Calculated results with some random noise added

Crystal; Space group; Case; Theory; Thermodynamic +1/0 level above the valence band [eV]
4H-SiC; P63mc; B_C-Si_C complex; approximate HSE06; 0.96